1. Sn4IrPt3 (Pm): ML-r2SCAN optical reflectivity R at 550 nm 52.6 %
2. RuAu3Si8 (Pm-3m): ML-r2SCAN optical reflectivity R at 550 nm 43.9 %
3. Ca2Rh5Te (Pbam): ML-r2SCAN optical reflectivity R at 550 nm 59.8 %
4. V6Sb2Sn (P-1): ML-r2SCAN optical reflectivity R at 550 nm 51.4 %
5. Re2BeSi3 (Amm2): ML-r2SCAN optical reflectivity R at 550 nm 42.7 %
6. Cu9Zn2In (P4/mmm): ML-r2SCAN optical reflectivity R at 550 nm 66.1 %
7. Pt4GaAl3 (Cmcm): ML-r2SCAN optical reflectivity R at 550 nm 48.7 %
8. Zr4Zn11Si (Pmmm): ML-r2SCAN optical reflectivity R at 550 nm 49.0 %
9. Ca2Sc2Bi2As (I4/mmm): ML-r2SCAN+rVV10 optical reflectivity R at 550 nm 40.0 %
10. Ba2Au7Sn (P-4m2): ML-r2SCAN optical reflectivity R at 550 nm 56.3 %
11. V2CrRh (P4/mmm): ML-r2SCAN optical reflectivity R at 550 nm 58.8 %
12. La4CuSnBi8Pd6 (P-4m2): ML-r2SCAN optical reflectivity R at 550 nm 52.5 %